{"formula": "La7BeTlSe12", "sg": "F-43m", "xc": "ML-r2SCAN+rVV10", "CBM effective mass [m_e]": 1.28}
{"formula": "Al2CrF6", "sg": "P-1", "xc": "ML-r2SCAN+U", "CBM effective mass [m_e]": 6.0}
{"formula": "Ti4H6SrN8", "sg": "C2/m", "xc": "ML-r2SCAN+rVV10", "CBM effective mass [m_e]": 1.44}
{"formula": "Ge2Bi4Se5S5", "sg": "Fmm2", "xc": "ML-r2SCAN", "CBM effective mass [m_e]": 0.33}
{"formula": "C16H22N10O10", "sg": "P-1", "xc": "ML-r2SCAN+rVV10", "CBM effective mass [m_e]": 8.1}
{"formula": "CsRb3Ag2Sb2", "sg": "Pm", "xc": "ML-r2SCAN+rVV10", "CBM effective mass [m_e]": 0.41}
{"formula": "Sr2ZnGa2B2O9", "sg": "R-3m", "xc": "ML-r2SCAN", "CBM effective mass [m_e]": 0.45}
{"formula": "Be3Zn4Cd2Te7O2", "sg": "I4122", "xc": "ML-r2SCAN+rVV10, without spin-orbit coupling, over all directions", "CBM effective mass [m_e]": 0.213}
{"formula": "BaCa2O3", "sg": "P21/m", "xc": "ML-r2SCAN", "CBM effective mass [m_e]": 0.66}
{"formula": "CsAgUSe3", "sg": "Cmcm", "xc": "ML-r2SCAN+rVV10", "CBM effective mass [m_e]": 4.2}
{"formula": "Rb2NaPuO4", "sg": "P2/m", "xc": "ML-r2SCAN", "CBM effective mass [m_e]": 12.8}
{"formula": "Cs2SnO2", "sg": "C2/c", "xc": "ML-r2SCAN+rVV10", "CBM effective mass [m_e]": 0.93}
{"formula": "Pu3Tl4Ga2BiS10", "sg": "R-3m", "xc": "ML-r2SCAN", "CBM effective mass [m_e]": 4.7}
{"formula": "C9H5FO3", "sg": "Fmmm", "xc": "ML-r2SCAN+rVV10", "CBM effective mass [m_e]": 3.8}
{"formula": "Ba2HgGeSe4", "sg": "I-42m", "xc": "ML-r2SCAN+rVV10", "CBM effective mass [m_e]": 0.42}
{"formula": "(C2H10Nb2)(C4H2O4)", "sg": "Cc", "xc": "ML-r2SCAN+rVV10", "CBM effective mass [m_e]": 8.5}
{"formula": "CdAl4Se7", "sg": "P-42m", "case": "carriers: electrons", "xc": "ML-HSE06 with spin-orbit coupling where it matters, over all directions", "CBM effective mass [m_e]": 0.276}
{"formula": "C9H10AgSeO3", "sg": "P21", "xc": "ML-r2SCAN+rVV10", "CBM effective mass [m_e]": 4.6}
{"formula": "KLiAg2H4F8", "sg": "Cc", "xc": "ML-r2SCAN", "CBM effective mass [m_e]": 0.70}
{"formula": "Li3NbTe4", "sg": "P-43m", "xc": "ML-r2SCAN+rVV10", "CBM effective mass [m_e]": 1.68}
{"formula": "CsHoSiHg2TeS4", "sg": "Cc", "xc": "ML-r2SCAN+rVV10", "CBM effective mass [m_e]": 0.46}
{"formula": "CaGaSiO4(OH)", "sg": "P212121", "xc": "ML-r2SCAN", "CBM effective mass [m_e]": 0.43}
{"formula": "CaMn2Pb6Br18", "sg": "Pbam", "xc": "ML-r2SCAN+rVV10", "CBM effective mass [m_e]": 1.40}
{"formula": "Y3GaO6", "sg": "Ia-3", "case": "carriers: electrons", "xc": "ML-HSE06 with spin-orbit coupling where it matters, over all directions", "CBM effective mass [m_e]": 0.47}
{"formula": "Rb3CuBr5", "sg": "I422", "xc": "ML-r2SCAN+U+rVV10", "CBM effective mass [m_e]": 13.6}
{"formula": "K8Zn9Co7H47", "sg": "P-1", "xc": "ML-r2SCAN", "CBM effective mass [m_e]": 3.0}
{"formula": "C2H14Hf2O16P4Sc2", "sg": "P2/c", "xc": "ML-r2SCAN+rVV10", "CBM effective mass [m_e]": 7.5}
{"formula": "Li2TlCa4InO8", "sg": "P-1", "xc": "ML-r2SCAN+rVV10", "CBM effective mass [m_e]": 0.49}
{"formula": "(BrO2)GeF5", "sg": "C2221", "xc": "ML-r2SCAN+rVV10", "CBM effective mass [m_e]": 7.9}
{"formula": "Sr2MgIrO6", "sg": "I4/m", "xc": "ML-r2SCAN", "CBM effective mass [m_e]": 1.05}
{"formula": "Mg2CeMoO6", "sg": "R3", "xc": "ML-r2SCAN+U", "CBM effective mass [m_e]": 13.7}
{"formula": "Hf2TiO3N2", "sg": "Cmc21", "xc": "ML-r2SCAN", "CBM effective mass [m_e]": 2.03}